formula	symmetry	functional	remark	result
amorphous Te70Hf15Mg10Al5 oxide	-	ML-r2SCAN+rVV10	a learned potential made the glass	formation energy -1.72 eV/atom
Ba3Ga10GeO20	C2/m	ML-DFT (r2SCAN)	-	electron effective mass 0.34 electron masses